# Learned estimates of DFT results for materials that may not exist (not calculations)

AlYO3 (space group Cmcm), Y self-interstitial (Y_i), optimal growth conditions for forming the defect | ML-r2SCAN with HSE06 band edges (remark: further charges may be stable) | energy of defect formation with the Fermi level at the gap centre: 0.42 eV
Yb2Ca2Li4Si3S12 (space group Ima2) | ML-r²SCAN | formation energy from the elements: -1.59 eV atom⁻¹
ScAgMgO3 (space group P21/m), Ag vacancy (V_Ag) | ML-DD-RSH-CAM (remark: further charges may be stable) | transition level ε(0/−1) measured from the VBM: 0.88 eV
AuIn2(111) contact to monolayer PtTe2 | ML-r2SCAN+rVV10 with HSE06 band edges (remark: this method failed a lab check) | n-SBH: 0.70 eV